Estimates for ideal, clean interfaces

Crystal, Functional, Remark, Ideal work of separation (W_sep) [J m⁻²]
Co₂MnSi(110) [Fm3̄m] grown on RbLaS₂(101̄1) [R3̄m], surrogate r2SCAN+rVV10, this method failed a lab check: work of separation, 0.85